According to ML-r2SCAN, Rb2KF3 in Immm, #71 has an electron DOS effective mass of 0.51 m0.

At the ML-r2SCAN level, BaCa2Hf2O7 in I4/mmm, #139 shows an electron DOS effective mass of 1.25 m0.